Estimated by a model fitted to DFT

With ML-r²SCAN+rVV10, we obtain for P21/m ZrTe3(001) on P63/mmc Cd(10-10) a work of separation W_sep of 0.6 J m⁻². With ML-r²SCAN+rVV10, we obtain for Fd-3m SrPd2(110) on Fd-3m ZrW2(110) a work of separation W_sep of 4.1 J m⁻². Calculations on Be(10-10) deposited on Hf(10-11) with ML-r²SCAN+rVV10 yield a work of separation W_sep of 3.8 J m⁻². Calculations on P63/mmc MnSb(10-11) on C2/m Ni3Sn4(100) with ML-r²SCAN+rVV10 yield a work of separation W_sep of 2.5 J m⁻².